Estimates from a network trained on simulations.

Compound	Symmetry	Method	Bulk modulus of elasticity [GPa]
C12H10Cl2N2Mg	P-1	ML-r2SCAN+rVV10	13
Ru3ZnSi2	P-3m1, trigonal	ML-r2SCAN	254